Estimates for ideal, clean interfaces

{"formula": "P63/mmc Ho(10-11) on Cmcm YSi(111)", "xc": "estimated r2SCAN+rVV10", "interfacial work of separation [J m⁻²]": 2.16}
{"formula": "I-42m Cu2WS4(001) on C2/m As2Te3(001)", "xc": "estimated r2SCAN+rVV10", "interfacial work of separation [J m⁻²]": 0.28}
{"formula": "hafnium (0001) with a zirconium nitride (100) overlayer", "xc": "estimated r2SCAN+rVV10", "interfacial work of separation [J m⁻²]": 3.04}
{"formula": "osmium (0001)/Zr-terminated orthorhombic perovskite-type strontium zirconate (101)", "xc": "estimated r2SCAN+rVV10", "remark": "this method failed a lab check: a work of adhesion's change between two substrates", "interfacial work of separation [J m⁻²]": 1.57}
{"formula": "potassium chloride (100) with a titanium silicon carbide (0001) overlayer", "xc": "estimated r2SCAN+rVV10", "remark": "this method failed a lab check: work of separation", "interfacial work of separation [J m⁻²]": 0.21}
{"formula": "zinc germanium arsenide (100) with a SRO (010) overlayer", "xc": "estimated r2SCAN+rVV10", "remark": "this method failed a lab check: work of separation", "interfacial work of separation [J m⁻²]": 2.07}
{"formula": "R-3m Bi(01-12) on R-3m As(0001)", "xc": "estimated r2SCAN+rVV10", "interfacial work of separation [J m⁻²]": 0.39}
{"formula": "PtCoO2 (01-12) with a tungsten disilicide (001) overlayer", "xc": "estimated r2SCAN+rVV10", "interfacial work of separation [J m⁻²]": 3.01}